Estimated by a model fitted to DFT

compound & theory & remark & work of separation [J m-2] \\
\hline
Pm$\bar{3}$m SrHg(100)/P4/nmm NdOBr(001) interface & surrogate r²SCAN+rVV10 & this method failed a lab check: work of separation & 0.7 \\
Fm$\bar{3}$m Cu(111)/Fm$\bar{3}$m PmPo(100) interface & surrogate r²SCAN+rVV10 & - & 1.9 \\
Immm Nb$_3$B$_4$(101)/Pnma BaH$_2$(011) interface & surrogate r²SCAN+rVV10 & this method failed a lab check: work of separation & 1.8 \\
I4/mcm Mo$_5$Ge$_3$(100)/Pm$\bar{3}$m Na$_3$OCl(100) interface & surrogate r²SCAN+rVV10 & this method failed a lab check: work of separation & 1.8 \\
Cmcm ZrSi2(010) on Cmcm ZrGe2(010) & surrogate r²SCAN+rVV10 & - & 4.1 \\
Pm$\bar{3}$m TiTc(100)/P$\bar{6}$2m Pd$_2$Ge(10$\bar{1}$0) interface & surrogate r²SCAN+rVV10 & - & 3.9 \\
Pm$\bar{3}$m HoMg(100)/F$\bar{4}$3m InAs(100) interface & surrogate r²SCAN+rVV10 & this method failed a lab check: work of separation & 2.8 \\
Fm$\bar{3}$m MgSe(100)/R$\bar{3}$ Ba$_2$BiSbO$_6$(01$\bar{1}$2) interface & surrogate r²SCAN+rVV10 & - & 0.7 \\
I4/mmm ZrAl$_3$(001)/P6/mmm LaCu$_2$(10$\bar{1}$1) interface & surrogate r²SCAN+rVV10 & - & 2.6 \\
R$\bar{3}$c Ni$_3$C(10$\bar{1}$4)/I4/mcm Ir$_3$Si(101) interface & surrogate r²SCAN+rVV10 & - & 4.3 \\
P6/mmm ThIr5(0001) on P213 CoSi(111) & surrogate r²SCAN+rVV10 & - & 4.7 \\
Cmmm CdUO$_4$(010)/I4$_1$/a HfGeO$_4$(001) interface & surrogate r²SCAN+rVV10 & - & 0.9 \\
Pnma CoB(110)/Fd$\bar{3}$m Si(100) interface & surrogate r²SCAN+rVV10 & this method failed a lab check: work of separation & 3.7 \\
Pmc2$_1$ AlInN$_2$(110) [wurtzite (10-10)]/P4$_2$/mnm NiF$_2$(101) interface & surrogate r²SCAN+rVV10 & - & 1 \\
Fm-3m Ag(100) on P-6m2 WC(11-20) & surrogate r²SCAN+rVV10 & - & 2.7 \\
R-3m Ti8C5(01-12) on P4/nmm TaMoN(001) & surrogate r²SCAN+rVV10 & - & 4.3 \\
P4/mbm YB$_4$(001)/Pm$\bar{3}$m MgAg(100) interface & surrogate r²SCAN+rVV10 & - & 2.5 \\
P6$_3$/mmc Ti$_2$GaN(0001)/Pm$\bar{3}$m LaPd$_3$(110) interface & surrogate r²SCAN+rVV10 & - & 4.2 \\
Sr(001) bonded to NbO(110) (niobium monoxide type) & surrogate r²SCAN+rVV10 & this method has passed no lab check, and failed one on pairs that react & 1.7 \\
F$\bar{4}$3m TaRuSb(100)/F$\bar{4}$3m InP(110) interface & surrogate r²SCAN+rVV10 & - & 1.8 \\
P2$_1$/m TaSe$_3$(10$\bar{2}$)/Immm K$_2$PtS$_2$(001) interface & surrogate r²SCAN+rVV10 & this method failed a lab check: work of separation & 0.5 \\
R$\bar{3}$m CuRhO$_2$(01$\bar{1}$2)/P$\bar{3}$m1 CaMg$_2$As$_2$(0001) interface & surrogate r²SCAN+rVV10 & - & 1.5 \\
Fm-3m NbC(100) on P63/mmc Re(10-10) & surrogate r²SCAN+rVV10 & - & 3.7 \\
F-43m AlSb(110) on I4/mcm KN3(001) & surrogate r²SCAN+rVV10 & - & 0.4 \\
P$\bar{6}$m2 WC(11$\bar{2}$0)/Cmcm BaPd(111) interface & surrogate r²SCAN+rVV10 & - & 2.6 \\
Pb(111) bonded to GaN(10$\bar{1}$0) (wurtzite type) & surrogate r²SCAN+rVV10 & this method failed its lab check & 1 \\
I4/mcm Ni$_2$B(101)/P6/mmm YSi$_2$(10$\bar{1}$0) interface & surrogate r²SCAN+rVV10 & - & 4.2 \\
P6$_3$/mmc Er(10$\bar{1}$0)/Im$\bar{3}$m Ta(110) interface & surrogate r²SCAN+rVV10 & - & 3.3 \\
P6$_3$mc Ru$_7$B$_3$(10$\bar{1}$0)/Fm$\bar{3}$m Ar(100) interface & surrogate r²SCAN+rVV10 & this method failed a lab check: work of separation & 0.2 \\
Pm-3m Ti3AlC(100) on Pm-3m FeNi3(111) & surrogate r²SCAN+rVV10 & - & 4.2 \\
P6$_3$mc MoN(11$\bar{2}$0)/R$\bar{3}$m SnSb$_2$Te$_4$(0001) interface & surrogate r²SCAN+rVV10 & this method failed a lab check: work of separation & 1.4 \\
P4/nmm ZrSiS(001)/F$\bar{4}$3m VFeSb(100) interface & surrogate r²SCAN+rVV10 & this method failed a lab check: work of separation & 1.6 \\